Approximate values: calculated results with some random noise added.

Applied to Sc on Hf's site next to Sn on Hf's site in monoclinic HfO2 (P21/c), approximate HSE06 hybrid DFT gives the transition level below conduction band (+2/0) as 5.15 eV.
Approximate HSE06 hybrid DFT transition level below conduction band (+3/+2) for Si on In's site next to a vacancy of In in bixbyite In2O3 (Ia-3) (remark: the host may rearrange around Si_In–v_In(+3); the host may rearrange around Si_In–v_In(+2)): 2.3 eV.
With the approximate HSE06 hybrid DFT functional, the transition level below conduction band (+1/0) for the chlorine-calcium pair (Cl_O–Ca_Al) in α-aluminium oxide works out to about 7.83 eV.
Entry for Hf on Al's site next to Hf on Al's site in alpha-Al2O3 (R-3c): approximate HSE06 hybrid DFT transition level below conduction band (+2/+1) = about 2.93 eV.
The approximate HSE06 hybrid DFT transition level below conduction band (+1/0) for the sulfur-arsenic pair (S_Si–As_Si) in diamond cubic silicon is 0.1 eV.
With approximate HSE06 hybrid DFT, the transition level below conduction band (+1/0) for the tin-lithium pair (Sn_Ga–Li_Ga) in wurtzite gallium(III) nitride (P6_3mc) is 2.9 eV.
